Q: What does ML-r²SCAN give for Sc₂VGa₅ (I4mm, no. 107)?
A: The ε2 at 3 eV excluding the intraband (Drude) term is 19.

Q: What does ML-r²SCAN give for YGe₂ (Fddd, no. 70)?
A: The ε2 at 3 eV excluding the intraband (Drude) term is 16.

Task: estimate the ML-r²SCAN result for Ag₃Ni (P6̄m2, no. 187).
Answer: ε2 at 3 eV excluding the intraband (Drude) term 6.6

Q: What does ML-r²SCAN give for Ba₄MgZr₈Ti₃Ga₄ (I4̄, no. 82)?
A: The ε2 at 3 eV excluding the intraband (Drude) term is 13.

Task: estimate the ML-r²SCAN result for Sr₂Co₄GeAs₃ (P4̄m2, no. 115).
Answer: ε2 at 3 eV excluding the intraband (Drude) term 6.9

Task: estimate the ML-r²SCAN result for Ba₆GaAl₂ (Immm, no. 71).
Answer: ε2 at 3 eV excluding the intraband (Drude) term 6.5

Task: estimate the ML-r²SCAN result for ScPt2Zn10 (Fmmm).
Answer: ε2 at 3 eV excluding the intraband (Drude) term 13

Task: estimate the ML-r²SCAN result for SrPd₆Ga₁₂ (R3̄m, no. 166).
Answer: ε2 at 3 eV excluding the intraband (Drude) term 14

Task: estimate the ML-r²SCAN result for LaAg₃Ti₄O₁₂ (Im3̄, no. 204).
Answer: ε2 at 3 eV excluding the intraband (Drude) term 4.3

Q: What does ML-r²SCAN give for Th2Ni4AlSi3 (P-4m2)?
A: The ε2 at 3 eV excluding the intraband (Drude) term is 11.

Q: What does ML-r²SCAN give for Pr₂Mg₃Si₄ (Cmce, no. 64)?
A: The ε2 at 3 eV excluding the intraband (Drude) term is 18.

Q: What does ML-r²SCAN give for Ge₄Pt₂Bi (C2/m, no. 12)?
A: The ε2 at 3 eV excluding the intraband (Drude) term is 18.